Surrogate-model predictions

When the Ti_{Si}-W_{C} complex in 4H-SiC (space group P6₃mc) is calculated with ML-estimated DFT-HSE06 (remark: shallow levels aren't counted), the double donor level (+/2+) above E_v is 1.55 eV.

We ran surrogate DFT-HSE06 on the Si_{Al}-Niᵢ complex in alpha-Al₂O₃ (space group R3̄c) (remark: shallow levels aren't counted) and found that its transition level (−/+) above E_v is 6.41 eV.